Task: estimate the ML-r2SCAN result for La2BiO2 (I4/mmm).
Answer: ρ_0λ product 29.8 ×10⁻¹⁶ Ω m²